Surrogate-model predictions

interface between Zn(0001) and LaInO₃(100)
functional: ML-estimated r2SCAN+rVV10
remark: this method failed a lab check: a work of adhesion's change between two substrates
work of separation W_sep: 1.06 J/m^2

Im-3m V(110) on F-43m InAs(100)
functional: ML-estimated r2SCAN+rVV10
remark: this method failed a lab check: work of separation
work of separation W_sep: 2.9 J/m^2

Hf₂S(0001) (P6₃/mmc)/CoSn(0001) (P6/mmm)
functional: ML-estimated r2SCAN+rVV10
work of separation W_sep: 4.54 J/m^2

Ti(101̄1) (P6₃/mmc)/PtTe(0001) (R3̄m)
functional: ML-estimated r2SCAN+rVV10
work of separation W_sep: 2.48 J/m^2

interface between Co(0001) and PtSi(011)
functional: ML-estimated r2SCAN+rVV10
remark: this method has passed no lab check, and failed one on pairs that react
work of separation W_sep: 3.22 J/m^2

Re(0001) (P6₃/mmc)/CaGa₄O₇(100) (C2/c)
functional: ML-estimated r2SCAN+rVV10
remark: this method failed a lab check: work of separation
work of separation W_sep: 2.18 J/m^2

Co₂AlSi₂(0001) (P3̄m1)/LaZn₅(101̄0) (P6/mmm)
functional: ML-estimated r2SCAN+rVV10
work of separation W_sep: 2.66 J/m^2

HfSi(110) (Pnma)/Ti₅Al₂C₃(0001) (R3̄m)
functional: ML-estimated r2SCAN+rVV10
work of separation W_sep: 3.51 J/m^2

Mg(101̄0) (P6₃/mmc)/HfMo₂(110) (Fd3̄m)
functional: ML-estimated r2SCAN+rVV10
work of separation W_sep: 2.71 J/m^2

TiRe(100) (Pm3̄m)/VRh₃(100) (Pm3̄m)
functional: ML-estimated r2SCAN+rVV10
work of separation W_sep: 5.68 J/m^2

FeNi₃(111) (Pm3̄m)/Ba₂CaWO₆(110) (I4/m)
functional: ML-estimated r2SCAN+rVV10
remark: this method failed a lab check: work of separation
work of separation W_sep: 1.34 J/m^2

NaLuS₂(101̄4) (R3̄m)/LiCoO₂(101̄4) (R3̄m)
functional: ML-estimated r2SCAN+rVV10
work of separation W_sep: 0.58 J/m^2

Pm-3m TbMg(100) on P-4m2 AlInAs2(001) [zincblende (100)]
functional: ML-estimated r2SCAN+rVV10
remark: this method failed a lab check: work of separation
work of separation W_sep: 2.42 J/m^2

interface between Ni(111) and Ni₂B(101)
functional: ML-estimated r2SCAN+rVV10
remark: this method has passed no lab check, and failed one on pairs that react
work of separation W_sep: 4.22 J/m^2

P63/mmc Ta2GaC(0001) on I4/mcm Zr2Ni(101)
functional: ML-estimated r2SCAN+rVV10
work of separation W_sep: 3.95 J/m^2

LiZn(111) (Fd3̄m)/KPrS₂(0001) (R3̄m)
functional: ML-estimated r2SCAN+rVV10
remark: this method failed a lab check: work of separation
work of separation W_sep: 0.57 J/m^2

LaPd₃(100) (Pm3̄m)/AuSn₄(010) (Ccce)
functional: ML-estimated r2SCAN+rVV10
work of separation W_sep: 2.69 J/m^2

Ce(001) on La2SiO5(−101) (X1 oxyorthosilicate structure)
functional: ML-estimated r2SCAN+rVV10
remark: this method failed a lab check: a work of adhesion's change between two substrates
work of separation W_sep: 1.19 J/m^2

TiTe₂(0001) (P3̄m1)/NiAs(101̄0) (P6₃/mmc)
functional: ML-estimated r2SCAN+rVV10
work of separation W_sep: 0.37 J/m^2

Ho(101̄1) (P6₃/mmc)/DyH₂(111) (Fm3̄m)
functional: ML-estimated r2SCAN+rVV10
work of separation W_sep: 1.65 J/m^2

K₂HgO₂(001) (I4/mmm)/Pr₂O₂S(011̄1) (P3̄m1)
functional: ML-estimated r2SCAN+rVV10
work of separation W_sep: 0.56 J/m^2

ScPt₃(100) (Pm3̄m)/BaBr₂(001) (Pnma)
functional: ML-estimated r2SCAN+rVV10
remark: this method failed a lab check: work of separation
work of separation W_sep: 0.79 J/m^2

I4/mmm TiAl3(101) on Fm-3m Ni(110)
functional: ML-estimated r2SCAN+rVV10
work of separation W_sep: 4.81 J/m^2

Pm-3n Mo3Ge(110) on Pnma Fe3C(010)
functional: ML-estimated r2SCAN+rVV10
work of separation W_sep: 4.98 J/m^2